Estimated by a model fitted to DFT

At the ML-predicted HSE06 level, As at a site normally held by Si adjacent to the S_Si substitutional defect in 4H-SiC (remark: shallow levels aren't counted) shows a transition level above valence band (+2/+1) of 1.68 eV.
According to surrogate HSE06, the first-neighbour pair formed by the H_i defect and Fe on the Ga sublattice in crystalline InGaZnO4, with Ga and Zn ordered in rows has a binding energy for all-neutral constituents of 0.99 eV.
At the estimated HSE06 level, Cd at a site normally held by Zr paired with the F_i defect at nearest-neighbour distance in monoclinic ZrO2 (space group P21/c) shows a binding energy of the complex formed via Cd_Zr(0) + F_i(+1) → Cd_Zr–F_i(+1) of 1.06 eV.
At the estimated HSE06 level, the 1NN complex of the Li_Al substitutional defect with one As atom in place of a host Al atom in wurtzite AlN shows a fixed-charge binding energy for As_Al(+2) + Li_Al(-2) → As_Al–Li_Al(0) of 2.36 eV.
At the surrogate HSE06 level, Cl on P's site next to Ga on P's site in zinc-blende GaP (space group F-43m) (remark: shallow levels aren't counted) shows a transition level above valence band (-1/-2) of 2.06 eV.
According to ML-HSE06, a single Cr interstitial in the first coordination shell of one W atom in place of a host Hf atom in monoclinic HfO2 (remark: shallow levels aren't counted) has a +2/+1 level below the conduction band minimum of 2.51 eV.
According to ML-estimated HSE06, the Be_Ge-N_Ge complex in diamond-cubic Ge (space group Fd-3m) has a neutral-state association energy of 1.34 eV.
At the ML-predicted HSE06 level, one Ca atom in place of a host Al atom adjacent to Sc occupying one Al site in α-Al2O3 shows a binding energy of the pair in charge state 0 of 0.27 eV.
According to ML-estimated HSE06, the first-neighbour pair formed by P substituting for B and Ni on the B sublattice in zinc-blende BAs (remark: shallow levels aren't counted) has a E(0/-1) − E_VBM of 1.62 eV.
At the estimated HSE06 level, La on B's site next to interstitial C in c-BN shows a binding energy (positive if they attract) (Fermi level at the conduction band's bottom) of 1.55 eV.
According to estimated r2SCAN, P in interstitial configuration [+1] in rutile GeO2 has a migration enthalpy of 1.49 eV.
At the surrogate HSE06 level, Sn at a La site paired with interstitial H in hexagonal La2O3 (space group P-3m1) shows a binding energy for E_F pinned at the conduction band's bottom of 0.12 eV.
According to estimated HSE06, an Y atom occupying a Ga site beside La in place of one Ga atom in wurtzite GaN has a binding energy (positive if they attract) (La_Ga(+1) + Y_Ga(0) → La_Ga–Y_Ga(+1)) of 0 eV.
According to estimated HSE06, Al on Hf's site next to interstitial Fe in Hf0.5Zr0.5O2 in hafnia's polar orthorhombic form, with Hf and Zr in alternate (001) planes (remark: shallow levels aren't counted) has a 0/-1 level below the conduction band minimum of 1.51 eV.
At the ML-predicted HSE06 level, a nearest-neighbor pair of a F interstitial and Ge at an In site in ZB InP (remark: shallow levels aren't counted) shows a transition level above valence band (+2/0) of 0.03 eV.
At the estimated HSE06 level, Hf substituting for Ga and an interstitial Li atom on neighbouring sites in zinc-blende GaAs (space group F-43m) shows a binding energy of the pair in charge state 0 of -0.01 eV.
According to ML-HSE06, the nearest-neighbour configuration of an empty F lattice site and Hf occupying one Ca site in α-CaF2 (remark: shallow levels aren't counted) has a transition level below conduction band (+1/0) of 1.29 eV.
At the ML-predicted HSE06 level, one Ba atom in place of a host Si atom in the first coordination shell of F substituting for O in low quartz (SiO2) shows a fixed-charge binding energy for Ba_Si(-2) + F_O(-1) → Ba_Si–F_O(-3) of 0.19 eV.
According to estimated HSE06, a complex of Mo occupying one Ga site and Si occupying one O site at nearest-neighbour separation in β-Ga2O3 has an energy released by the reaction Mo_Ga(+1) + Si_O(+1) → Mo_Ga–Si_O(+2) of 0.9 eV.
According to estimated HSE06, a Nb atom occupying a Cd site beside a Li atom occupying a Cd site in zinc-blende CdTe has a reaction energy gain for Li_Cd(-1) + Nb_Cd(+1) → Li_Cd–Nb_Cd(0) of 0.3 eV.
According to surrogate HSE06, the Sc vacancy beside Hf substituting for Sc in bixbyite Sc2O3 (remark: shallow levels aren't counted) has a ε(+1/-2) − E_V of 1.56 eV.
At the ML-estimated HSE06 level, the Mg-on-Mo substitution as a nearest neighbour of Mg at a site normally held by Mo in 2H-MoS2 (space group P63/mmc) shows an energy lowering upon pairing, Mg_Mo(-1) + Mg_Mo(0) → Mg_Mo–Mg_Mo(-1) of 1.36 eV.
At the ML-predicted HSE06 level, the Re_Ga-Si_In pair in CuAu-I ordered InGaAs2 (space group P-4m2) (an ordered alloy) shows a binding energy (positive if they attract) (Re_Ga(+1) + Si_In(+1) → Re_Ga–Si_In(+2)) of -0.25 eV.
According to ML-estimated HSE06, the In_W-P_W pair in 2H-WSe2 (space group P63/mmc) (remark: shallow levels aren't counted) has a ε(0/-1) − E_V of 0.22 eV.
At the ML-estimated r2SCAN level, the +2 state of interstitial Co atoms in bixbyite Y2O3 shows a hopping barrier for long-range diffusion of 1.14 eV.
At the ML-predicted HSE06 level, a single Y atom replacing Si in the first coordination shell of an extra Cl atom between lattice sites in Si2N2O (space group Cmc21) shows a binding energy associated with Y_Si(0) + Cl_i(+1) → Y_Si–Cl_i(+1) of 1.15 eV.
At the estimated r2SCAN level, Sr_Be bound to a nearest-neighbour Be vacancy with charge -2 in BeO (space group P63mc) (wurtzite) shows an energy barrier for diffusion (excluding formation) of 2.4 eV.
At the estimated HSE06 level, C on O's site next to Na on Sn's site in litharge-type SnO shows a neutral complex dissociation energy of 0.49 eV.
At the surrogate HSE06 level, the Be_In-Se_O complex in cubic In2O3 shows a binding energy (positive if they attract) (Be_In(-1) + Se_O(0) → Be_In–Se_O(-1)) of 0.92 eV.
At the ML-r2SCAN level, N on interstitial sites in charge state -1 in rhombohedral LaAlO3 shows a migration barrier of 1.39 eV.
According to surrogate HSE06, the Br_N-Si_N pair in β-Si3N4 has a pair binding energy (Br_N(-2) + Si_N(-1) → Br_N–Si_N(-3)) of 0.06 eV.
At the ML-estimated HSE06 level, In at a W site next to Sb substituting for W in 2H-WS2 (space group P63/mmc) shows a charge-conserving binding energy for In_W(-2) + Sb_W(-1) → In_W–Sb_W(-3) of -0.93 eV.